Machine-learning estimates, not calculations

monoclinic HfO2, Sr on the Hf site beside a Si_O substitution | ML-HSE06 | equilibrium binding energy at the host's own trapped hole's level: 0.62 eV
4H-SiC, first-neighbour pair formed by substitutional Cl on the C site and interstitial N | ML-predicted HSE06 | neutral binding energy: 2.24 eV
alpha-Al2O3 [R-3c], As_Al-H_i complex | ML-predicted HSE06 | energy lowering upon pairing, As_Al(+2) + H_i(+1) → As_Al–H_i(+3): -0.8 eV
wurtzite GaN [P63mc], Ge on the Ga sublattice next to Y substituting for Ga | surrogate HSE06 | energy gain upon Ge_Ga(+1) + Y_Ga(0) → Ge_Ga–Y_Ga(+1): 0.06 eV